# Predictions of a model fitted to DFT for possibly hypothetical materials (not first-principles results)

[an ML model of a dielectric-dependent hybrid with spin–orbit coupling] Ba0.5Sr0.5Sn0.25Ge0.75O3/Ba0.5Pb0.5Sn0.25Ti0.75O3 on KTa0.5Nb0.5O3(001) (remark: this method failed a lab check): conduction band step from Ba₀.₅Sr₀.₅Sn₀.₂₅Ge₀.₇₅O₃ to Ba₀.₅Pb₀.₅Sn₀.₂₅Ti₀.₇₅O₃ = 1.4 eV
[ML-DFT (r2SCAN)] (21-30) AlGaSbN surface (P6₃mc, no. 186), from the bulk band edges: IP = 4.5 eV
[ML-r²SCAN+rVV10 with HSE06 band edges] Mg(0001)/monolayer BiOCl (remark: this method failed a lab check): n-type Schottky barrier = -0.5 eV
[ML-r²SCAN with HSE06's shift] non-crystalline gallium-tellurium (4 at.% Ga and 96 at.% Te) (remark: a learned potential made the glass; this method failed a lab check): predicted Eg (Tauc) = 0.5 eV
[ML-r²SCAN+rVV10] Sn₄S₅ (C2/m, no. 12): bulk modulus B = 35 GPa
[ML-G0W0 with spin-orbit coupling] Sc₂TeS₂ (Pnma, no. 62): predicted band gap = 1.2 eV
[ML-HSE06 with spin–orbit coupling] In0.3125Ga0.6875Sb/In0.0625Ga0.9375As0.0625Sb0.9375 on InAs(001) (remark: this method failed a lab check): valence band step from In₀.₀₆₂₅Ga₀.₉₃₇₅As₀.₀₆₂₅Sb₀.₉₃₇₅ to In₀.₃₁₂₅Ga₀.₆₈₇₅Sb = 0.1 eV
[ML-r²SCAN+rVV10] Ba₄In₄Ag₄Te₉S₃ (P-4, no. 81): predicted band gap = 1.4 eV
[ML-DFT (r2SCAN)] CaMg₂Sc₃Ag₃Te₉ (C2, no. 5): predicted band gap = 1.0 eV
[ML-G0W0 with spin-orbit coupling] CsSrTe₂ (P2₁/c, no. 14): predicted band gap = 2.4 eV
[ML-DFT (r2SCAN)] Al₅CrCo₁₀Ir (P3m1, no. 156): bulk modulus B = 189 GPa
[ML-r²SCAN+rVV10] non-crystalline Bi/Hf/Si-doped TeO₂ (10 cation % Bi, 4 cation % Hf and 3 cation % Si) (remark: a learned potential made the glass): density ρ = 5.9 g/cc
[ML-r²SCAN with HSE06 band edges] YWN₃ (Ama2, no. 40), antisite N on the Y sublattice (N_Y), optimal growth conditions for forming the defect (remark: further charges may be stable): formation energy with the Fermi level at midgap = 6.1 eV
[ML-DFT (PBEsol)] Ti₆Mn₅Zn₅Co₁₀Ir₄ (Cmcm, no. 63): predicted band gap = 0.0 eV
[ML-r²SCAN+D4] Lu2In3P5 (Pm), (210) surface: IP = 4.9 eV
[ML-hybrid DFT (HSE06)] Sr2MnSbO6 (I4/m): high-frequency dielectric constant ε∞ = 4.3